Surrogate-model predictions

alpha-quartz SiO2 (P3221), C on Si's site next to interstitial Li by estimated HSE06 → binding energy (positive if they attract) (C_Si(+1) + Li_i(+1) → C_Si–Li_i(+2)) -0.51 eV
hexagonal beryllium oxide (BeO) (#186), diffusion of interstitial Ge, wurtzite, q = +2 by surrogate HSE06 → migration barrier 1.41 eV
alpha-Al2O3 (R-3c), F on O's site next to Sn on Al's site by surrogate HSE06 → binding energy (positive if they attract) (Fermi level at mid-gap) -0.59 eV
hexagonal lanthanum oxide (#164), Al substitutional on La next to a Be substitutional on La (Al_La–Be_La) by ML-estimated HSE06 → binding energy (positive if they attract) (Al_La(-1) + Be_La(-2) → Al_La–Be_La(-3)) 0.23 eV
cubic yttrium oxide (Y2O3) (#206), O-vacancy-assisted migration of O-site S, bixbyite, q = 0 by surrogate HSE06 → migration barrier 3.06 eV
GaAs (F-43m), Sc migration by the interstitial mechanism, zinc-blende, charge +1 by ML-predicted HSE06 → migration barrier 1.47 eV
HfO2 (Pca21), Cr migration by the interstitial mechanism, polar orthorhombic, charge +2 by estimated r2SCAN → migration barrier 2.37 eV
monoclinic HZO (HfZrO4) (#7), Sc substitutional on Hf next to an Y substitutional on Hf (Sc_Hf–Y_Hf), compositionally ordered alloy by ML-estimated HSE06 → binding energy (positive if they attract) (Sc_Hf(+1) + Y_Hf(0) → Sc_Hf–Y_Hf(+1)) 0.96 eV
wurtzite AlN (P63mc), Mo on Al's site next to interstitial K by estimated HSE06 → binding energy (positive if they attract) (between neutral defects) 2.14 eV
rutile titanium dioxide, Be substitutional on Ti next to an In substitutional on Ti (Be_Ti–In_Ti) by ML-predicted HSE06 → binding energy (positive if they attract) (Be_Ti(+1) + In_Ti(0) → Be_Ti–In_Ti(+1)) 0.69 eV
gallium phosphide (GaP), diffusion of interstitial Hf, q = +1 by ML-predicted r2SCAN → migration barrier 1.82 eV
cubic zinc sulfide (ZnS) (#216), diffusion of interstitial Pd, zinc-blende, q = 0 by surrogate r2SCAN → migration barrier 0.51 eV
4H-silicon carbide, Cl substitutional on C next to a Ti substitutional on Si (Cl_C–Ti_Si) by surrogate HSE06 (remark: shallow levels aren't counted) → transition level below conduction band (+1/0) 0.5 eV
indium phosphide (InP), Hf substitutional on In next to an interstitial Be atom (Hf_In–Be_i) by ML-estimated HSE06 (remark: shallow levels aren't counted) → transition level above valence band (+3/+1) 0.86 eV
rhombohedral lithium tantalate (LiTaO3) (#161), diffusion of interstitial Sn, rhombohedral, q = +4 by ML-r2SCAN → migration barrier 2.51 eV
beta-gallium oxide, W substitutional on Ga next to a Zr substitutional on Ga (W_Ga–Zr_Ga) by ML-HSE06 (remark: shallow levels aren't counted) → transition level below conduction band (+2/+1) 1.01 eV
rutile tin dioxide (#136), C substitutional on O next to a F substitutional on O (C_O–F_O) by ML-estimated HSE06 → binding energy (positive if they attract) (C_O(+4) + F_O(+1) → C_O–F_O(+5)) -1.06 eV
monoclinic ZrO2 (P21/c), Mn on Zr's site next to Y on Zr's site by surrogate HSE06 (remark: shallow levels aren't counted) → transition level above valence band (-2/-3) 3.14 eV
rutile germanium dioxide, Ni substitutional on Ge next to a Ta substitutional on Ge (Ni_Ge–Ta_Ge) by ML-estimated HSE06 → binding energy (positive if they attract) (Fermi level at the valence band's top) 0.07 eV
cubic scandium oxide, Hf substitutional on Sc next to an interstitial H atom (Hf_Sc–H_i) by ML-HSE06 → binding energy (positive if they attract) (Hf_Sc(-1) + H_i(-1) → Hf_Sc–H_i(-2)) -0.01 eV
sinoite (disilicon dinitride oxide), S substitutional on N next to a Si self-interstitial (S_N–Si_i) by estimated HSE06 → binding energy (positive if they attract) (S_N(+1) + Si_i(0) → S_N–Si_i(+1)) 0.7 eV
c-boron nitride, Ni substitutional on B next to a Re substitutional on B (Ni_B–Re_B) by surrogate HSE06 → binding energy (positive if they attract) (Ni_B(-2) + Re_B(-1) → Ni_B–Re_B(-3)) 0.82 eV
gallium antimonide (GaSb), diffusion of interstitial I, q = -1 by estimated HSE06 → migration barrier 1.12 eV
rhombohedral yttrium oxyfluoride (YOF) (#166), diffusion of interstitial Si, rhombohedral, q = +2 by ML-r2SCAN → migration barrier 1.6 eV
zinc oxide (ZnO), Ga substitutional on Zn next to a Sn substitutional on Zn (Ga_Zn–Sn_Zn) by ML-estimated HSE06 → binding energy (positive if they attract) (Ga_Zn(+1) + Sn_Zn(+1) → Ga_Zn–Sn_Zn(+2)) -0.49 eV
cadmium telluride (CdTe), Ca substitutional on Cd next to a Si substitutional on Cd (Ca_Cd–Si_Cd) by ML-HSE06 (remark: shallow levels aren't counted) → transition level below conduction band (+2/0) 0.2 eV
aluminum arsenide (AlAs), Be substitutional on Al next to a Ga substitutional on Al (Be_Al–Ga_Al) by ML-predicted HSE06 → binding energy (positive if they attract) (between neutral defects) 0.01 eV
magnesium oxide (MgO), diffusion of interstitial Cl, q = +1 by ML-r2SCAN → migration barrier 1.29 eV
tetragonal hafnium silicate (HfSiO4) (#141), diffusion of interstitial Pt, zircon-type, q = +1 by ML-predicted HSE06 → migration barrier 0.78 eV
Si3N4 (P63/m), Sb migration by the interstitial mechanism, β-phase, charge +1 by ML-estimated r2SCAN → migration barrier 0.08 eV
gallium nitride (GaN), C substitutional on N next to an Y substitutional on Ga (C_N–Y_Ga) by ML-HSE06 → binding energy (positive if they attract) (between neutral defects) 0.18 eV
monoclinic IGZO (InGaZnO4) (#10), B substitutional on Ga next to an In self-interstitial (B_Ga–In_i), compositionally ordered alloy by ML-estimated HSE06 → binding energy (positive if they attract) (B_Ga(0) + In_i(+1) → B_Ga–In_i(+1)) 1.84 eV